Surrogate-model predictions

{"compound": "wurtzite GaN", "space_group": "P63mc", "system": "Te_N-V_Ga pair", "method": "ML-estimated HSE06", "remark": "shallow levels aren't counted", "depth of the +1/0 level below the CBM [eV]": 1.85}
{"compound": "C", "space_group": "Fd-3m", "system": "interstitial B atoms [0], diamond-cubic", "method": "ML-r2SCAN", "migration energy [eV]": 1.36}
{"compound": "3C-SiC", "system": "S_C-Te_Si pair", "method": "ML-estimated HSE06", "Fermi-level-dependent binding energy at mid-gap [eV]": -2.48}
{"compound": "diamond-cubic Ge", "system": "complex of a B atom occupying a Ge site and a Ni_i interstitial", "method": "ML-predicted HSE06", "energy released by the reaction B_Ge(-1) + Ni_i(0) + h⁺ → B_Ge–Ni_i(0) [eV]": 0.3}